{"compound": "Si10H8As2S2", "space_group": "#20", "method": "ML-r2SCAN+rVV10", "electron band mass [m_e]": 0.73}
{"compound": "Li3GaH6", "space_group": "P21/c", "method": "ML-r²SCAN", "electron band mass [m_e]": 0.55}
{"compound": "FrPbVO4", "space_group": "#11", "method": "ML-r²SCAN", "electron band mass [m_e]": 3.4}
{"compound": "Na5ZrV2B3O14", "space_group": "#2", "method": "ML-r²SCAN", "electron band mass [m_e]": 13.6}
{"compound": "PCl3", "space_group": "#148", "method": "ML-r2SCAN+rVV10", "electron band mass [m_e]": 2.73}
{"compound": "KC6HO4I2·2H2O", "space_group": "P21/c", "method": "ML-r2SCAN+rVV10", "electron band mass [m_e]": 3.5}
{"compound": "YAgOS", "space_group": "#166", "method": "ML-r²SCAN", "electron band mass [m_e]": 0.38}
{"compound": "PdBrCl3", "space_group": "#1", "method": "ML-r2SCAN+rVV10", "electron band mass [m_e]": 2.02}